A fitted model's guesses.

Formula; Symmetry; Theory; Result
Be2GaPN4; Pmn2_1; an ML model of a calculation of effective masses (r2SCAN on HSE06's structure, without spin-orbit coupling); direction-averaged hole mass 1.25 m₀
RbZn4AsP2; P4/mmm; ML-HSE06 with spin-orbit coupling where it matters, averaged at 300 K, over all directions; ⟨m_h*⟩ (HSE06) 0.55 m₀
RbCuBr3; C2/m; ML-r2SCAN+rVV10; m_h* 1.91 m₀
Zr3FeO7 (zirconium iron oxide); P2_1/m; ML-r2SCAN+U; m_h* 22.8 m₀